Estimated by a model fitted to DFT

crystal	case	functional	remark	result
monoclinic HfO2	one Ti atom in place of a host Hf atom adjacent to the Se-on-O substitution	ML-estimated HSE06	-	reaction energy gain for Se_O(0) + Ti_Hf(-1) → Se_O–Ti_Hf(-1) 0.66 eV
4H-SiC	nearest-neighbour configuration of a single B atom replacing C and the Ga-on-C substitution	estimated HSE06	shallow levels aren't counted	transition level above valence band (+1/0) 0.57 eV